Machine-learning estimates, not calculations

## wurtzite GaN (space group P63mc), Cd on Ga's site next to Si on N's site
estimated HSE06 results
remark: shallow levels aren't counted
transition level above valence band (+4/+2): 1.08 eV

## ordered Hf0.5Zr0.5O2 (space group No. 7), magnesium substituting for zirconium paired with phosphorus substituting for oxygen, ordered alloy phase
ML-HSE06 results
remark: shallow levels aren't counted
transition level above valence band (+3/+1): 2.67 eV